Machine-learning estimates, not calculations

Task: estimate the ML-r²SCAN+rVV10 result for P6/mmm TaB2(0001) on Pbcn Mo2C(010).
Answer: work of separation (WoS) 5.37 J/m2

Q: What does ML-r²SCAN+rVV10 give for Pm-3m ScRh3(100)/Pm-3n Nb3Te(111)?
A: The work of separation (WoS) is 4.86 J/m2.

Task: estimate the ML-r²SCAN+rVV10 result for R3c LiTaO3(11-20) on Pnnm CaCl2(100).
Answer: work of separation (WoS) 0.95 J/m2

Task: estimate the ML-r²SCAN+rVV10 result for Fm-3m NdTe(100)/P3121 BeF2(10-11) (remark: this method failed a lab check: work of separation).
Answer: work of separation (WoS) 0.73 J/m2

Q: What does ML-r²SCAN+rVV10 give for Fd-3m CoCr2O4(110)/Pnma SrHfO3(001)?
A: The work of separation (WoS) is 3.09 J/m2.

Task: estimate the ML-r²SCAN+rVV10 result for Pnma LaScO3(001) on Pnma LaLuO3(001).
Answer: work of separation (WoS) 3.13 J/m2

Q: What does ML-r²SCAN+rVV10 give for I41md TaAs(103)/I4/mcm CuAl2(110)?
A: The work of separation (WoS) is 1.93 J/m2.

Task: estimate the ML-r²SCAN+rVV10 result for Fddd InOF(101)/C2/m AlNbO4(110).
Answer: work of separation (WoS) 1.16 J/m2

Task: estimate the ML-r²SCAN+rVV10 result for Pm-3m YPt3(111)/R-3m Sb2Te3(0001) (remark: this method failed a lab check: work of separation).
Answer: work of separation (WoS) 1.29 J/m2

Task: estimate the ML-r²SCAN+rVV10 result for Pa-3 PdSb2(111)/P4/mmm CoPt(101).
Answer: work of separation (WoS) 2.48 J/m2

Task: estimate the ML-r²SCAN+rVV10 result for Cmcm V2B3(010) on P4/nmm TaMoN(001).
Answer: work of separation (WoS) 5 J/m2

Task: estimate the ML-r²SCAN+rVV10 result for Pm-3m TiRe(111)/Fm-3m Cs2TeCl6(111) (remark: this method failed a lab check: work of separation).
Answer: work of separation (WoS) 1.34 J/m2

Task: estimate the ML-r²SCAN+rVV10 result for C2/c Cu6Sn5(001) on Cmcm HfSi2(010).
Answer: work of separation (WoS) 2.6 J/m2

Task: estimate the ML-r²SCAN+rVV10 result for Sr(111) deposited on TiSi(210) (FeB type) (remark: this method has passed no lab check, and failed one on pairs that react).
Answer: interfacial cleavage energy 1.66 J/m2

Q: What does ML-r²SCAN+rVV10 give for V(110) on Si-ended RuSi(111) (caesium chloride structure) (remark: this method has passed no lab check, and failed one on pairs that react)?
A: The interfacial cleavage energy is 4.5 J/m2.

Q: What does ML-r²SCAN+rVV10 give for Pm-3m YPd3(110)/R-3m NaInSe2(11-20) (remark: this method failed a lab check: work of separation)?
A: The work of separation (WoS) is 1.93 J/m2.

Q: What does ML-r²SCAN+rVV10 give for P-421c Pd4S(001)/Pnma Sb2S3(100) (remark: this method failed a lab check: work of separation)?
A: The work of separation (WoS) is 1.68 J/m2.

Task: estimate the ML-r²SCAN+rVV10 result for P4/mbm Nb3Si2(110) on P6/mmm HfB2(0001).
Answer: work of separation (WoS) 4.7 J/m2

Task: estimate the ML-r²SCAN+rVV10 result for Pnna BiTaO4(010)/P63mc ZnO(10-10).
Answer: work of separation (WoS) 0.83 J/m2

Q: What does ML-r²SCAN+rVV10 give for P42/mnm Ti2N(210)/P63/mmc Nb2AlC(0001)?
A: The work of separation (WoS) is 4.67 J/m2.

Task: estimate the ML-r²SCAN+rVV10 result for P-421m AgYTe2(001)/C2/c LuNbO4(010).
Answer: work of separation (WoS) 0.58 J/m2

Q: What does ML-r²SCAN+rVV10 give for P63/mmc PdTe(10-11)/P-1 HfZrO4(110) [baddeleyite (110)] (remark: this method failed a lab check: work of separation)?
A: The work of separation (WoS) is 0.73 J/m2.

Q: What does ML-r²SCAN+rVV10 give for Ir(111) deposited on B-terminated YB2(0001) (aluminium diboride type) (remark: this method has passed no lab check, and failed one on pairs that react)?
A: The interfacial cleavage energy is 5.51 J/m2.

Q: What does ML-r²SCAN+rVV10 give for La(111) on NbSi2(0001) (C40 structure) (remark: this method has passed no lab check, and failed one on pairs that react)?
A: The interfacial cleavage energy is 2.87 J/m2.

Q: What does ML-r²SCAN+rVV10 give for Li(110) deposited on ZnTiO3(10−14) (ilmenite type) (remark: this method failed a lab check: a work of adhesion's change between two substrates)?
A: The interfacial cleavage energy is 1.92 J/m2.

Task: estimate the ML-r²SCAN+rVV10 result for W(110) on Pt-ended PtCoO2(0001) (delafossite structure) (remark: this method has passed no lab check, and failed one on pairs that react).
Answer: interfacial cleavage energy 6.87 J/m2

Q: What does ML-r²SCAN+rVV10 give for I4/mmm In(001) on Im-3m Ta(111)?
A: The work of separation (WoS) is 2.96 J/m2.

Task: estimate the ML-r²SCAN+rVV10 result for P4/mmm CuAu(110)/I4/mcm W5Si3(100).
Answer: work of separation (WoS) 2.68 J/m2

Q: What does ML-r²SCAN+rVV10 give for Pm-3m LaPd3(111) on P-3c1 Mg4Ta2O9(0001) (remark: this method failed a lab check: work of separation)?
A: The work of separation (WoS) is 1.27 J/m2.

Q: What does ML-r²SCAN+rVV10 give for F-43m YNiSb(110)/I-42d AgAlSe2(101)?
A: The work of separation (WoS) is 1.54 J/m2.

Q: What does ML-r²SCAN+rVV10 give for Im-3m V(110)/I4/mmm TiAl3(001)?
A: The work of separation (WoS) is 4.06 J/m2.

Q: What does ML-r²SCAN+rVV10 give for Pnma PdSi(101)/Cmc21 Cs2Se3(110) (remark: this method failed a lab check: work of separation)?
A: The work of separation (WoS) is 0.82 J/m2.